Estimates from a network trained on simulations for known or invented materials (not simulated directly)

Compound; Functional; Remark; E_form [eV/atom]
amorphous tungsten-boron-phosphorus (82 at.% W, 15 at.% B and 3 at.% P); ML-r2SCAN; a learned potential made the glass; 0.24
amorphous Si29.4B5.6Al5.2O28.6N31; ML-r2SCAN+rVV10; a learned potential made the glass; -1.87
amorphous Ta19.2Nb7.3Zr1.5Ga1.2O70.9; ML-r2SCAN+rVV10; a learned potential made the glass; -2.98
amorphous Si83Ge17 oxide; ML-r2SCAN+rVV10; a learned potential made the glass; -2.75
amorphous Al54B19Mo17K10 oxide; ML-r2SCAN+rVV10; a learned potential made the glass; -2.86
amorphous silicon-arsenic-tellurium-selenium (10 at.% Si, 23 at.% As, 55 at.% Te and 12 at.% Se); ML-r2SCAN+rVV10; a learned potential made the glass; 0.03
amorphous germanium-antimony-selenium (8 at.% Ge, 22 at.% Sb and 70 at.% Se); ML-r2SCAN+rVV10; a learned potential made the glass; -0.13
amorphous Al25.3Si5.9P5.5O63.4; ML-r2SCAN+rVV10; a learned potential made the glass; -3.02
amorphous iron-tantalum-boron (71 at.% Fe, 18 at.% Ta and 11 at.% B); ML-r2SCAN; a learned potential made the glass; 0.08
amorphous Al79Ti14Ta7 oxide; ML-r2SCAN+rVV10; a learned potential made the glass; -3.23
amorphous Hf15.7Si10.4Al8.7O65.2; ML-r2SCAN+rVV10; a learned potential made the glass; -3.35
amorphous Hf47Al38Si15 oxide; ML-r2SCAN+rVV10; a learned potential made the glass; -3.42
amorphous iron-nickel-niobium-phosphorus (38 at.% Fe, 31 at.% Ni, 12 at.% Nb and 19 at.% P); ML-r2SCAN; a learned potential made the glass; -0.24
amorphous Al34Hf29Sr20Zr17 oxide; ML-r2SCAN+rVV10; a learned potential made the glass; -3.50
amorphous nickel-zinc-zirconium-hafnium (47 at.% Ni, 22 at.% Zn, 19 at.% Zr and 12 at.% Hf); ML-r2SCAN; a learned potential made the glass; -0.31
amorphous Si30.4Al5.5B3.1O36N25; ML-r2SCAN+rVV10; a learned potential made the glass; -2.09